Surrogate-model predictions

surrogate r2SCAN+rVV10 gives tetragonal Hf3Te2(001) with a TaN(10-10) [P-6m2] overlayer an interface separation energy of 0.47 J m-2. surrogate r2SCAN+rVV10 gives cubic BaMoO3(100) with a tetragonal SrGa4(112) overlayer an interface separation energy of 1.4 J m-2. surrogate r2SCAN+rVV10 gives trigonal AlPO4(0001) with a hexagonal WN(0001) overlayer (remark: this method failed a lab check: work of separation) an interface separation energy of 2.23 J m-2. surrogate r2SCAN+rVV10 predicts that tetragonal K2PtCl4(001) with a vacancy-ordered double perovskite Cs2ZrCl6(100) overlayer has an interface separation energy of 0.49 J m-2. surrogate r2SCAN+rVV10 gives P-6m2 MoP(0001) on Fm-3m LaBi(100) an interface separation energy of 2.43 J m-2. surrogate r2SCAN+rVV10 gives cubic MgAg(100) with a hexagonal Tc(10-10) overlayer an interface separation energy of 2.82 J m-2. surrogate r2SCAN+rVV10 predicts that C49 ZrSi2(010) with an orthorhombic LaRh(010) overlayer has an interface separation energy of 2.75 J m-2. surrogate r2SCAN+rVV10 gives CaFe2O4-type SrY2O4(100) with a trigonal SiTe2(0001) overlayer (remark: this method failed a lab check: work of separation) an interface separation energy of 0.44 J m-2. surrogate r2SCAN+rVV10 predicts that orthorhombic Ca3SiO(110) with a tetragonal Sn(100) overlayer (remark: this method failed a lab check: work of separation) has an interface separation energy of 1.19 J m-2. surrogate r2SCAN+rVV10 gives P42/mnm CoGa3(001) on Fm-3m CaSe(100) (remark: this method failed a lab check: work of separation) an interface separation energy of 0.93 J m-2. surrogate r2SCAN+rVV10 predicts that tetragonal CoPt(101) with a hexagonal Hf5Si3(10-10) overlayer has an interface separation energy of 4.52 J m-2. surrogate r2SCAN+rVV10 predicts that cubic RuSi(110) with a cubic AgSbF6(110) overlayer has an interface separation energy of 1.16 J m-2. surrogate r2SCAN+rVV10 predicts that P63/mmc C(0001) on Pnma SrV2O6(100) (remark: this method failed a lab check: work of separation) has an interface separation energy of 0.29 J m-2. surrogate r2SCAN+rVV10 gives rhombohedral B(10-11) with a trigonal BaMg2As2(0001) overlayer an interface separation energy of 1.7 J m-2. surrogate r2SCAN+rVV10 predicts that CuAu-I-type MnPt(110) with a H-phase Ti2AlN(0001) overlayer has an interface separation energy of 4.66 J m-2. surrogate r2SCAN+rVV10 gives P-6m2 NbN(10-12) on P21/m HfTe3(001) an interface separation energy of 1.95 J m-2. surrogate r2SCAN+rVV10 gives Fm-3m Ag(110) on Pm-3m LuPd(111) an interface separation energy of 2.62 J m-2. surrogate r2SCAN+rVV10 predicts that orthorhombic TiGe2(010) with an orthorhombic YSi(001) overlayer has an interface separation energy of 1.77 J m-2. surrogate r2SCAN+rVV10 gives Pmmn Cu3Al(100) on Pm-3m YbIn(111) an interface separation energy of 2.41 J m-2. surrogate r2SCAN+rVV10 gives cubic LaCd(100) with a trigonal Co2AlSi2(01-11) overlayer an interface separation energy of 2.84 J m-2. surrogate r2SCAN+rVV10 gives Pnma IrSi(010) on P6/mmm YSi2(10-11) an interface separation energy of 2.76 J m-2. surrogate r2SCAN+rVV10 gives cubic SiC2N4(100) with a Nowotny–Juza LiZnN(110) overlayer an interface separation energy of 1.26 J m-2. surrogate r2SCAN+rVV10 predicts that scheelite-type LiYF4(112) with a CuZn(110) overlayer (remark: this method failed a lab check: a work of adhesion's change between two substrates) has a work of interfacial separation per unit area of 0.36 J m-2. surrogate r2SCAN+rVV10 predicts that cubic SnTe(100) with a cubic Laves phase YRh2(111) overlayer (remark: this method failed a lab check: work of separation) has an interface separation energy of 2.71 J m-2.